Surrogate-model predictions for materials that may not exist (not simulated directly)

[ML-r²SCAN] ScNiSnBIr₇Au₃ (space group P4₂/nnm): formation energy = -0.18 eV/atom
[ML-HSE06 + SOC] interface of Al₀.₄₃₇₅In₀.₅₆₂₅As with AlSb₀.₈₇₅P₀.₁₂₅, pseudomorphic on InP(110) (remark: this method failed a lab check): hole barrier from the first layer into the second = -0.60 eV
[ML-r²SCAN+rVV10] Sn2SiAs3 (space group C2/m) (remark: without LO-TO splitting): highest zone-center phonon frequency = 425 cm-1
[ML-r²SCAN with HSE06 band edges] InAlAs₂(110) with a Nb₆C₅ overlayer (remark: this method failed a lab check): electron barrier = 0.38 eV
[ML-GW (G0W0 from r²SCAN)] Gd2Be6Zn3As12 (space group C2/c): predicted band gap = 0.90 eV
[ML-r²SCAN] a-Al₃₁.₉La₄.₃Si₃.₁O₆₀.₆ (remark: a learned potential made the glass): predicted gap with tail states = 4.16 eV
[ML-HSE] AlN (space group F-43m), Si on N's site (remark: further charges may be stable): transition level above valence band (+1/0) = 2.31 eV
[ML-r²SCAN+U] Sr2CoGe2O7 (space group P-421m), (001) surface: surface energy = 0.97 J/m2
[ML-r²SCAN+U and HSE06] Mg₃BiScO₆ (space group Pna2₁): static dielectric constant = 18.3
[ML-r²SCAN+rVV10 with HSE06 band edges] monolayer ZrNCl/TiN(110) (remark: this method failed a lab check): electron barrier = -0.17 eV
[ML-r²SCAN+U] NaNpO3 (space group Cc), (110) surface: ionization energy = 4.77 eV
[ML-r²SCAN with HSE06 band edges] Li3FeN2 (space group Ibam), Fe vacancy (remark: further charges may be stable): transition level above valence band (0/-1) = 1.58 eV
[ML-r²SCAN+rVV10] two-layer Ta₂CuF₁₂ (remark: this method failed a lab check): work of separation = 0.287 J/m²
[ML-r²SCAN with HSE06's shift] a-Hf₂₅.₉Al₇.₃Te₁.₄O₆₅.₅ (remark: a learned potential made the glass; this method failed a lab check): predicted Tauc gap = 5.06 eV
[ML-r²SCAN+rVV10] tetragonal Ba₄As₂O(101)/tetragonal ThOTe(001) interface (remark: this method failed a lab check): work of separation = 0.51 J/m²
[ML-r²SCAN] Sc₆MgRh₅ (space group Immm), (011) facet: work function = 3.28 eV
[ML-r²SCAN+rVV10 with HSE06 band edges] rhombohedral Ge₄As₂Te₇(0001)/cubic InAs(110) stack: valence offset (film less substrate) = 0.42 eV
[ML-r²SCAN+U] Sr₇Mn₄O₁₂ (space group P2₁/c), (102̄) facet, from the bulk band edges: ionization energy = 3.30 eV
[ML-HSE] monteponite (CdO), chlorine-for-oxygen substitution (Cl_O) (remark: further charges may be stable): transition level above valence band (+1/0) = 0.89 eV
[ML-HSE] Ag₃ThF₇ (space group Imm2): predicted band gap = 3.28 eV
[ML-r²SCAN with HSE06 band edges] Ca(N3)2 (space group Fddd), interstitial H (remark: further charges may be stable): transition level above valence band (0/-1) = 2.89 eV
[ML-r²SCAN+rVV10] RbTl₂In₂ (space group I4/mmm): shear modulus = 11.8 GPa
[ML-r²SCAN+D3] amorphous gallium-arsenic-selenium (11 at.% Ga, 13 at.% As and 76 at.% Se) (remark: a learned potential made the glass): predicted gap without tail states = 1.40 eV
[ML-r²SCAN] Cs₂SiO₂(OH)₂ (space group P1̄): shear modulus = 9.6 GPa
[ML-r²SCAN+rVV10] C (space group P6₃/mmc), dilute Co impurity: heat of solution from its element = 5.32 eV
[ML-r²SCAN] Cu alloyed with Bi (T = 900 K): free energy of segregation to grain boundaries = -1.00 eV
[ML-r²SCAN+rVV10 with HSE06 band edges] monolayer WSSe (Se side down) on Tl(0001) (remark: this method failed a lab check): electron barrier = 0.53 eV
[ML-r²SCAN] BaAlBO₄ (space group P2₁/m) (remark: without LO-TO splitting): highest zone-center phonon frequency = 1059 cm-1
[ML-r²SCAN] Li₄N₃ (space group I4/mmm): predicted band gap = 0.00 eV
[ML-DD-RSH-CAM] TbTaO4 (space group C2/c), V on Ta's site (remark: further charges may be stable; 4f levels left out): transition level above valence band (0/-1) = 3.55 eV
[ML-r²SCAN] ordered Rb₄Sr₀.₅Ca₀.₅F₆ (space group R3̄): electronic permittivity by r2SCAN = 1.98
[ML-HSE] Cs₃Sc₇S₁₂ (space group P31m): predicted band gap = 2.42 eV